Rough figures, taken from calculations and perturbed at random

Calculations on Mg on the Hf site next to N on the O site in ferroelectric orthorhombic HfO2 with approximate HSE06 yield a binding energy (positive if they attract) (Mg_Hf(-1) + N_O(+3) → Mg_Hf–N_O(+2)) of 2.92 eV.